* BaScYbO$_6$ (P312): ML-r2SCAN and HSE06 largest harvesting figure 0.76 GPa
* MgGa$_4$As$_4$S (R3m): ML-r²SCAN largest harvesting figure 0.22 GPa
* YGe$_3$N$_5$ (P2$_1$2$_1$2$_1$): ML-r²SCAN largest harvesting figure 6.85 GPa
* K$_3$PdF$_7$ (I4cm): ML-r²SCAN largest harvesting figure 0.12 GPa
* TlSn$_2$B$_7$S$_{14}$ (P1): ML-r²SCAN largest harvesting figure 2.12 GPa
* beta-silver aluminium oxide: ML-r²SCAN largest harvesting figure 6.33 GPa
* Ag3PdF7 (Cm): ML-r²SCAN largest harvesting figure 7.44 GPa
* BeLaAlMoO$_6$ (Pc): ML-r2SCAN+U and HSE06 largest harvesting figure 0.70 GPa
* MgCd$_2$Se$_{21}$S$_2$ (Cc): ML-r2SCAN+rVV10 and r2SCAN largest harvesting figure 0.53 GPa
* Sr4Sb2O (I-42d): ML-r2SCAN+rVV10 and r2SCAN largest harvesting figure 2.60 GPa
* S$_4$Br$_2$N$_3$ (P2$_1$): ML-r2SCAN+rVV10 and r2SCAN largest harvesting figure 0.21 GPa
* Ba$_4$OF$_6$ (P2$_1$2$_1$2$_1$): ML-r²SCAN largest harvesting figure 0.22 GPa
* TaFe$_2$MoO$_6$ (R3): ML-r2SCAN+U and HSE06 largest harvesting figure 5.29 GPa
* MgZn2TeO6 (R3): ML-r²SCAN largest harvesting figure 3.19 GPa
* AgGaTeSe (I2$_1$2$_1$2$_1$): ML-r2SCAN+rVV10 and r2SCAN largest harvesting figure 0.61 GPa
* hafnium nickel stannide (F$\bar{4}$3m): ML-r²SCAN largest harvesting figure 0.06 GPa
* copper(I) tetrathiomolybdate (P$\bar{4}$2m): ML-r2SCAN+rVV10 and r2SCAN largest harvesting figure 0.23 GPa
* HgCdSnS$_4$ (Pm): ML-r2SCAN+rVV10 and r2SCAN largest harvesting figure 1.86 GPa
* Nd2P4O13 (Cmm2): ML-r²SCAN largest harvesting figure 0.29 GPa
* BiKP2S6 (P2_1): ML-r²SCAN largest harvesting figure 2.87 GPa
* SrCaSeTe (R3m): ML-r2SCAN+rVV10 and r2SCAN largest harvesting figure 0.06 GPa
* CsAl(HPO4)Br2 (C2221): ML-r2SCAN+U and HSE06 largest harvesting figure 0.25 GPa
* wurtzite-stannite Ag$_2$HgSnS$_4$: ML-r2SCAN+rVV10 and r2SCAN largest harvesting figure 3.52 GPa
* SrPb$_2$SnO$_6$ (P1): ML-r2SCAN+U and HSE06 largest harvesting figure 6.07 GPa
* Ir$_2$MgHfO$_6$ (R3): ML-r²SCAN largest harvesting figure 6.69 GPa
* HIO3 (P212121): ML-r2SCAN+rVV10 and r2SCAN largest harvesting figure 4.66 GPa
* AgMgAl$_2$S$_4$ (I$\bar{4}$2m): ML-r²SCAN largest harvesting figure 1.34 GPa
* Ra$_4$Sb$_2$Te (I$\bar{4}$2d): ML-r2SCAN+rVV10 and r2SCAN largest harvesting figure 0.08 GPa
* AgAlTeS (I212121): ML-r2SCAN+rVV10 and r2SCAN largest harvesting figure 1.32 GPa
* HgMg$_2$Te$_3$ (Cc): ML-r2SCAN+rVV10 and r2SCAN largest harvesting figure 0.27 GPa
* Sc$_2$Fe$_2$Ni$_2$SnO$_{10}$ (I$\bar{4}$2d): ML-r2SCAN+U and HSE06 largest harvesting figure 0.16 GPa
* BaGa$_2$SiSe$_6$ (P1): ML-r²SCAN largest harvesting figure 1.59 GPa